Estimated by a model fitted to DFT

Within surrogate r2SCAN meta-GGA, vacancy-assisted diffusion of substitutional Sr on Si sites in 4H-SiC (space group P63mc, #186) (charge state +2) is found to have a migration barrier of 4.5 eV.